Values estimated by a neural network.

LaScO$_3$ (lanthanum scandate) [Pnma], Va$_\text{Sc}$, at the chemical potential limit most favorable to the defect by ML-r2SCAN with HSE06 band edges (remark: further charges may be stable) -> defect formation enthalpy with the Fermi energy at midgap 0.34 eV
Cs$_2$Ca$_6$Si$_4$O$_{15}$ [P2/c], Va$_\text{Ca}$, at the chemical potential limit most favorable to the defect by ML-r2SCAN with HSE06 band edges (remark: further charges may be stable) -> defect formation enthalpy with the Fermi energy at midgap -0.37 eV
Zn$_2$Mo$_3$O$_8$ [P6$_3$mc], Al$_\text{Zn}$ by an ML model of the study of a defect (r2SCAN, against HSE06's band edges) (remark: further charges may be stable) -> defect formation energy at mid-gap under the most favorable growth conditions -0.13 eV
Ca$_3$N$_2$ (calcium nitride) [Ia$\bar{3}$], Mg$_\text{Ca}$ by an ML model of the study of a defect (r2SCAN, against HSE06's band edges, with one trapped carrier's self-interaction removed) (remark: further charges may be stable) -> defect formation energy at mid-gap under the most favorable growth conditions 0.51 eV
ZrO2 [P42/mnm], Al on Zr's site, in the growth that favours it most by ML-r2SCAN with HSE06 band edges (remark: further charges may be stable) -> defect formation enthalpy with the Fermi energy at midgap 0.88 eV
CuLa$_2$O$_4$ [Fd$\bar{3}$m], O$_\text{i}$, at the chemical potential limit most favorable to the defect by ML-r2SCAN with HSE06 band edges (remark: further charges may be stable) -> defect formation enthalpy with the Fermi energy at midgap 0.82 eV
SrCr$_2$Ge$_2$S$_8$ [P2$_1$/c], P$_\text{Cr}$, at the chemical potential limit most favorable to the defect by ML-r2SCAN with HSE06 band edges (remark: further charges may be stable) -> defect formation enthalpy with the Fermi energy at midgap 1.23 eV
Lu$_6$Ge$_4$O$_{17}$ [P2/c], F$_\text{O}$, at the chemical potential limit most favorable to the defect by ML-r2SCAN with HSE06 band edges (remark: further charges may be stable) -> defect formation enthalpy with the Fermi energy at midgap 0.35 eV
CaAlTiN$_3$ [Cc], O$_\text{N}$ by an ML model of the study of a defect (r2SCAN, against HSE06's band edges, with one trapped carrier's self-interaction removed) (remark: further charges may be stable) -> defect formation energy at mid-gap under the most favorable growth conditions -0.08 eV
Y$_3$Ge$_6$N$_{11}$ [P4bm], H$_\text{i}$, at the chemical potential limit most favorable to the defect by ML-r2SCAN with HSE06 band edges (remark: further charges may be stable) -> defect formation enthalpy with the Fermi energy at midgap 0.73 eV
GaAl3N4 [Pm], Ca on Ga's site, in the growth that favours it most by ML-r2SCAN with HSE06 band edges (remark: further charges may be stable) -> defect formation enthalpy with the Fermi energy at midgap 2.64 eV